Y3ONS2 in C2/m, Cl on S's site | ML-hybrid DFT (HSE06) (remark: further charges may be stable) | transition level above valence band (+1/0): 3.19 eV
HfTiO4 (hafnium titanate) in No. 2, Ta replacing Ti | ML-r2SCAN with HSE06 band edges (remark: further charges may be stable) | transition level above valence band (+1/0): 4.07 eV
Si in Fd-3m, interstitial Mg | ML-hybrid DFT (HSE06) (remark: further charges may be stable) | transition level above valence band (+1/0): 1.02 eV
Ge7Si25 in No. 1, Sb replacing Ge | ML-hybrid DFT (HSE06) (remark: further charges may be stable) | transition level above valence band (+1/0): 1.05 eV
AgSbS3 in No. 148, vacancy on the S sublattice | ML-DD-RSH-CAM (remark: further charges may be stable) | transition level above valence band (+1/0): 0.81 eV
MgFr2H4 in No. 139, vacancy on the H sublattice | ML-DD-RSH-CAM (remark: further charges may be stable) | transition level above valence band (+1/0): 3.28 eV
Mg2SrAs2 in No. 164, Dy replacing Sr | ML-r2SCAN+rVV10 with HSE06 band edges (remark: further charges may be stable; 4f levels left out) | transition level above valence band (+1/0): 1.89 eV
GeS2 (germanium disulphide) in No. 43, Bi replacing Ge | ML-hybrid DFT (HSE06) (remark: further charges may be stable) | transition level above valence band (+1/0): 1.48 eV
GeSi3 in No. 115, As replacing Ge | ML-hybrid DFT (HSE06) (remark: further charges may be stable) | transition level above valence band (+1/0): 0.91 eV
MoNdO4Cl in No. 2, F replacing O | ML-hybrid DFT (HSE06) (remark: further charges may be stable; 4f levels left out) | transition level above valence band (+1/0): 2.62 eV
Rb2Ga(H2P2S7)2·2H2O in No. 2, S self-interstitial | ML-r2SCAN with HSE06 band edges (remark: further charges may be stable) | transition level above valence band (+1/0): 0.72 eV
SnHfTe4 in No. 82, Sb replacing Sn | ML-DD-RSH-CAM (remark: further charges may be stable) | transition level above valence band (+1/0): 0.58 eV
wurtz-stannite GaCd2AgS4, Sr replacing Ag | ML-hybrid DFT (HSE06) (remark: further charges may be stable) | transition level above valence band (+1/0): 2.22 eV
BiGaNi2Ti2 in No. 122, vacancy on the Ni sublattice | ML-hybrid DFT (HSE06) (remark: further charges may be stable) | transition level above valence band (+1/0): 0.29 eV
SnCdF6 in No. 148, Sb replacing Sn | ML-r2SCAN with HSE06 band edges (remark: further charges may be stable) | transition level above valence band (+1/0): 5.28 eV
Sr2V2O7 in C2/m, Mo on V's site | ML-DD-RSH-CAM (remark: further charges may be stable) | transition level above valence band (+1/0): 4.85 eV
CdCu2GeTe3S in No. 8, Mg replacing Cu | ML-r2SCAN+rVV10 with HSE06 band edges (remark: further charges may be stable) | transition level above valence band (+1/0): 0.74 eV
Ti3Ge7O20 in No. 65, vacancy on the Ti sublattice | ML-r2SCAN with HSE06 band edges (remark: further charges may be stable) | transition level above valence band (+1/0): 0.99 eV
Ga3ZnON3 in No. 1, Ag replacing Ga | ML-DD-RSH-CAM (remark: further charges may be stable) | transition level above valence band (+1/0): 0.74 eV
ZnBaSbF in No. 129, N replacing Sb | ML-hybrid DFT (HSE06) (remark: further charges may be stable) | transition level above valence band (+1/0): 0.04 eV
Ti4Tl2O9 in No. 2, O self-interstitial | ML-hybrid DFT (HSE06) (remark: further charges may be stable) | transition level above valence band (+1/0): 0.76 eV
CuKS in No. 62, N replacing S | ML-r2SCAN+rVV10 with HSE06 band edges (remark: further charges may be stable) | transition level above valence band (+1/0): 0.13 eV
cubic ruthenium ditelluride, F replacing Te | ML-DD-RSH-CAM (remark: further charges may be stable) | transition level above valence band (+1/0): 0.62 eV
majindeite (Mo3Mg2O8), Co replacing Mg | ML-hybrid DFT (HSE06) (remark: further charges may be stable) | transition level above valence band (+1/0): 0.75 eV
In2CF2 in No. 164, Ca replacing In | ML-r2SCAN+rVV10 with HSE06 band edges (remark: further charges may be stable) | transition level above valence band (+1/0): 0.51 eV
ScNbO4 (scandium orthoniobate) in No. 13, Nb-on-Sc antisite defect | ML-DD-RSH-CAM (remark: further charges may be stable) | transition level above valence band (+1/0): 4.87 eV
RuFeHfSi in No. 216, vacancy on the Hf sublattice | ML-hybrid DFT (HSE06) (remark: further charges may be stable) | transition level above valence band (+1/0): 0.20 eV
Li2RhPSe4 in No. 121, Rh self-interstitial | ML-hybrid DFT (HSE06) (remark: further charges may be stable) | transition level above valence band (+1/0): 0.74 eV
Y2Ge2O7 in C2/m, Ge vacancy | ML-r2SCAN with HSE06 band edges (remark: further charges may be stable) | transition level above valence band (+1/0): 2.46 eV
Hf3TiO8 in P-1, Nb on Ti's site | ML-hybrid DFT (HSE06) (remark: further charges may be stable) | transition level above valence band (+1/0): 3.65 eV
InZn2CuSe4 in No. 121, Cd replacing Cu | ML-r2SCAN with HSE06 band edges (remark: further charges may be stable) | transition level above valence band (+1/0): 1.43 eV
La3CuSnSe7 in P63, Sb on Sn's site | ML-r2SCAN+rVV10 with HSE06 band edges (remark: further charges may be stable) | transition level above valence band (+1/0): 1.10 eV